# Output of a DFT surrogate (not calculations)

Crystal	Space group	Theory	Result
Y3MnPd5	R-3	ML-r²SCAN	shear modulus 29.0 GPa
Sr<sub>9</sub>HoZn<sub>2</sub>In<sub>6</sub>Ag<sub>12</sub>(112) slab	P-4m2	an ML model of the study of adsorption in HSE06+D4 (starting from r2SCAN's structures)	adsorption energy of H by HSE06+D4 -0.66 eV